A dilute Mg solute in Ni [I-43m] was studied in ML-r2SCAN, where its solution energy referenced to the solute's elemental chemical potential equals -0.07 eV.